Estimates, from a fitted model

# ML-estimated enthalpy of formation ΔH_f [eV/atom]; ML-estimated average volume per atom [Å³]
Mg2Np2W12O31 | -2.37 11.7
neptunium bismuth oxide (NpBi2O6) | -2.08 14.8
NdPo | -1.51 33
Cs3K(UO4)2 | -2.88 19.5
monoclinic U0.96SeS0.04O5 (space group P21/m) | -2.23 15.4
americium chromium cobalt oxide (AmCr0.1Co0.9O2.968) | -2.51 11.2
plutonium germanide (PuGe) | -0.74 23
uranium tungsten oxide (UWO6) | -2.66 16.2